Rough figures, taken from calculations and perturbed at random.

With the approximate HSE06 hybrid DFT functional, the conduction band offset (Ge less Si) for the interface of Ge on Si(110) works out to about -0.11 eV.
If you need the conduction band offset (Si less Si0.75Ge0.25) for the interface of Si on Si0.75Ge0.25(001) (remark: the alloy is an ordered stand-in), approximate HSE06 hybrid DFT gives about -0.1 eV.
The approximate r2SCAN meta-GGA functional places the conduction band offset (Si0.5Ge0.5 less Ge) for the interface between the Si0.5Ge0.5 film and the Ge(001) substrate (remark: the alloy is an ordered stand-in) at 0.0 eV.
If approximate HSE06 hybrid DFT is used for the interface of Ge on Si0.25Ge0.75(001) (remark: the alloy is an ordered stand-in), the resulting conduction band offset (Ge less Si0.25Ge0.75) is about 0.0 eV.
The entry for the interface of In0.5Ga0.5P grown on (001) GaAs records the approximate r2SCAN meta-GGA conduction band offset (In0.5Ga0.5P less GaAs) as about 0.23 eV.
The entry for the interface of In0.25Ga0.75As grown on (001) GaAs records the approximate HSE06 hybrid DFT conduction band offset (In0.25Ga0.75As less GaAs) as -0.08 eV.
What does approximate HSE06 hybrid DFT give for the conduction band offset (Si0.5Ge0.5 less Ge) of the interface of Si0.5Ge0.5 on Ge(001) (remark: the alloy is an ordered stand-in)? -0.3 eV.
Within approximate r2SCAN meta-GGA, the conduction band offset (Si0.5Ge0.5 less Ge) for the interface between the Si0.5Ge0.5 film and the Ge(001) substrate (remark: the alloy is an ordered stand-in) comes to about -0.26 eV.
Approximate r2SCAN meta-GGA conduction band offset (AlAs less GaAs) for the interface of AlAs on GaAs(001): 0.48 eV.
With exchange and correlation described by approximate HSE06 hybrid DFT, the conduction band offset (Ge less Si) for the Ge/Si(110) interface is 0.06 eV.
